Q: What does ML-r2SCAN give for CaHfIr<sub>2</sub> (space group P4/mmm)?
A: The ħω_p is 4.8 eV.